ML-r²SCAN predicts that LuSiO₂(BO₃) (P2₁/c) has a predicted electronic band gap of 5.9 eV.